Learned estimates of DFT results for materials that may not exist (not simulated directly).

When Ba3IrO5 in P4212 is calculated with ML-r²SCAN, the predicted energy band gap is 0.4 eV.

When La2Pt3Ni14 in I4mm, #107 is calculated with ML-r²SCAN, the incompressibility is 164 GPa.

When ZnTe/GaP on AlAs0.0625P0.9375(001) is calculated with ML-HSE06+SOC (remark: this method failed a lab check), the barrier height for electrons going from the first layer to the second layer is -0.1 eV.

When VZn4Ru3(11-20) surface in R-3m, #166 is calculated with ML-r²SCAN, the surface formation energy is 1.8 J m⁻².

When MgCoIr2 in Fm-3m is calculated with ML-HSE06, the predicted energy band gap is 0.0 eV.

When AgCoF5 in C2/c, #15 (at 300 K) is calculated with ML-r2SCAN+U, the monoisotopic lattice thermal conductivity is 2.0 W/(m·K).

We ran ML-r2SCAN+U+rVV10 on MnCo2(BO3)2 in C2/m, #12 (remark: without LO-TO splitting) and found that its highest-frequency Γ mode without LO–TO splitting is 1291 cm-1.

When Sr3Co2O6 in Ccce is calculated with ML-r2SCAN+U, the formation energy is -2.3 eV/atom.

We ran ML-r²SCAN on BaSr3Ti4O12(100) surface in P4/mmm, #123 (from the bulk band edges) and found that its VBM depth below vacuum is 5.4 eV.

When antisite La on the Tm sublattice in LaTmS3 in P31m, #157 is calculated with ML-r2SCAN+rVV10 with HSE06 band edges (remark: further charges may be stable; 4f levels left out), the (0/−1) CTL above the VBM is 2.7 eV.

When Nb18V12Sn5As5 in P42/mcm is calculated with ML-r²SCAN, the predicted energy band gap is 0.0 eV.

When the (110) surface of Rb2NaLaH6 in Fm-3m is calculated with ML-r²SCAN, the VBM depth below vacuum is 4.9 eV.

We ran ML-r²SCAN on Y5Pd2Pt in I4/mcm, #140 and found that its plasma energy is 2.2 eV.

We ran ML-HSE06 on a Li interstitial defect in K4Zr5O12 in P-3m1, #164 (remark: further charges may be stable) and found that its (+1/0) CTL above the VBM is 4.5 eV.

When a Ni(100) contact to PtSe2 monolayer is calculated with ML-r2SCAN+rVV10, the work of adhesion W_adh for rigid separation is 1.8 J m⁻².

When Al5GeSi(216) surface in P4/mmm, #123 is calculated with ML-r²SCAN, the E_vac − E_F is 4.2 eV.

When a Ga(010) contact to Bi2Te3 monolayer is calculated with ML-r2SCAN+rVV10, the work of adhesion W_adh for rigid separation is 0.7 J m⁻².

When BaIn(AsO4)2 in C2/m, #12 is calculated with ML-r²SCAN, the predicted energy band gap is 0.0 eV.

When antisite Pb on the Ba sublattice in BaPbO3 in R-3, #148 (in the growth that favours it most) is calculated with ML-r2SCAN with HSE06 band edges (remark: further charges may be stable), the E_form (E_F at midgap) is 0.0 eV.

We ran ML-r²SCAN on Co-Fe-Ga-Ta glass (18 at.% Fe, 9 at.% Ga and 8 at.% Ta, balance Co) (remark: a learned potential made the glass; the modulus is about 15% above a fully relaxed glass's) and found that its modulus of elasticity in tension is 155 GPa.

We ran ML-r2SCAN+rVV10 with HSE06 band edges on a vacant Se site in Ba2GeTe2Se2 in P2_1/m, #11 (in the growth that favours it most) (remark: further charges may be stable) and found that its E_form (E_F at midgap) is 1.0 eV.

When Cs8Ce3ZrI11Br13 in I4mm is calculated with ML-r2SCAN+rVV10 (remark: without LO-TO splitting), the highest-frequency Γ mode without LO–TO splitting is 231 cm-1.

We ran ML-r2SCAN+rVV10 on amorphous tellurium zinc silicon indium oxide (Te0.45Zn0.31Si0.17In0.07O1.655) (remark: a learned potential made the glass) and found that its mass per unit volume is 5.1 g cm⁻³.

We ran ML-HSE06+SOC on CdS0.5Se0.5/In0.625Ga0.375As0.75Sb0.25 on InP0.6875Sb0.3125(001) (remark: this method failed a lab check) and found that its barrier height for holes going from the first layer to the second layer is -1.2 eV.

We ran an ML model of the study of adsorption in HSE06 (starting from r2SCAN's structures) on NbCrP(11-21) surface in P-62m, #189 and found that its E_ads(O) from HSE06 is -2.0 eV.

We ran ML-r²SCAN on Gd3Zn11 in Immm, #71 and found that its predicted energy band gap is 0.0 eV.

When Y4B3C4(001) surface in P-1, #2 is calculated with ML-r²SCAN, the E_vac − E_F is 3.3 eV.

We ran ML-r²SCAN on a dilute Si solute in Ir in Im-3m and found that its solution enthalpy referenced to the pure solute element is -0.5 eV.

We ran ML-r²SCAN on Mn2Pd5Cu in I4/mmm, #139 and found that its elastic shear modulus is 61 GPa.

When Zr7Sn16ReO48 in P-31m, #162 is calculated with ML-HSE06, the predicted energy band gap is 2.4 eV.

We ran ML-r²SCAN on Ba4CaAu2O8 in I4/mmm, #139 and found that its high-frequency dielectric constant is 4.6.

When Ca2Ta2Fe4Pb4C3 in P1 is calculated with ML-HSE06, the predicted energy band gap is 0.0 eV.